Surrogate-model predictions

β-Ga2O3, first-neighbour pair formed by an interstitial O atom and a vacancy left by a missing Ga atom; ML-predicted HSE06 (remark: shallow levels aren't counted); transition level for -2/-3 relative to the VBM 2.91 eV